Estimated by a model fitted to DFT

| formula | functional | remark | work of separation W_sep [J/m^2] |
|---|---|---|---|
| Os(10-11)/TaB2(10-11) interface | estimated r2SCAN+rVV10 | - | 4.64 |
| W2B(101)/TaB2(0001) interface | estimated r2SCAN+rVV10 | - | 5.8 |
| Rh(001) on Ta-ended TaB2(0001) (aluminium diboride structure) | estimated r2SCAN+rVV10 | this method has passed no lab check, and failed one on pairs that react | 6.74 |
| BP(110)/SrTa2O6(100) interface | estimated r2SCAN+rVV10 | - | 1.21 |
| Li(110)–HfSiO4(101) interface | estimated r2SCAN+rVV10 | this method failed a lab check: a work of adhesion's change between two substrates | 1.86 |
| F-43m BN(110) on C2/c NdNbO4(010) | estimated r2SCAN+rVV10 | - | 1.48 |
| Gd2BiO2(101)/Rh(100) interface | estimated r2SCAN+rVV10 | - | 2.48 |
| Ir(111)–Mo-terminated Mo3Si(001) interface | estimated r2SCAN+rVV10 | this method has passed no lab check, and failed one on pairs that react | 4.31 |